Approximate values: calculated results with some random noise added.

With exchange and correlation described by approximate HSE06, the E_m (3D) for interstitial titanium diffusion in diamond-cubic Si (No. 227, charge state 0, unpaired electrons: 2) is about 1.39 eV.
The value we adopt for the approximate HSE06 E_mig within the (0 0 1) plane of Na migration by the interstitial mechanism in Al2O3 (R-3c, corundum, charge +1) is about 2.5 eV.
According to approximate r2SCAN, the E_m (3D) for Co migration by the interstitial mechanism in GaSb (F-43m, zinc-blende, charge +1, unpaired electrons: 2) (remark: The search reached its limit of time before it had tried every likely hop, so a lower path is likelier than usual) equals about 0.26 eV.
According to approximate HSE06, the E_mig within the (0 0 1) plane for interstitial nitrogen diffusion in tetragonal SnO (No. 129, charge state -1) (remark: In r2SCAN a form with the displaced host atom further from the guest, or the host further rearranged, lies up to 0.5 eV below the lowest compact form) equals 1.45 eV.
Checked the approximate HSE06 E_mig within the (0 0 1) plane for interstitial sulfur diffusion in 4H-SiC (No. 186, charge state 0) and got 1.32 eV.
Result for Co migration by the interstitial mechanism in Y2O3 (Ia-3, bixbyite, charge +1, unpaired electrons: 2), approximate r2SCAN level, E_m (3D): 1.10 eV.
Estimated E_m (3D) for interstitial oxygen diffusion in zinc blende GaSb (No. 216, charge state 0) (approximate HSE06): 1.26 eV.
Approximate HSE06 predicts the E_mig within the (0 0 1) plane for Ar migration by the interstitial mechanism in AlN (P63mc, wurtzite, charge 0) (remark: r2SCAN's barrier changed by +0.46 eV from the smaller supercell to the larger, so it may not be converged in the cell's size) to be 1.55 eV.
Applied to interstitial chlorine diffusion in rutile SnO₂ (No. 136, charge state +1), approximate HSE06 gives the [0 0 1] migration barrier as 0.69 eV.
For the [0 1 0] migration barrier of interstitial bromine diffusion in ordered crystalline InGaZnO₄ (No. 10, charge state -1) (remark: r2SCAN's barrier changed by -0.40 eV from the smaller supercell to the larger, so it may not be converged in the cell's size; In r2SCAN another form that isn't compact lies up to 0.2 eV below the one that the barrier counts from), approximate r2SCAN yields 1.22 eV.
For the E_mig within the (0 0 1) plane of interstitial lithium diffusion in ordered zinc blende InGaAs₂ (No. 115, charge state +1), approximate HSE06 yields 0.3 eV.
The table lists the approximate r2SCAN E_m (3D) for interstitial boron diffusion in rock salt MgO (No. 225, charge state -1, unpaired electrons: 2) as about 2.54 eV.
The E_m (3D) that approximate HSE06 assigns to interstitial hydrogen diffusion in zinc blende InP (No. 216, charge state +1) is 0.71 eV.
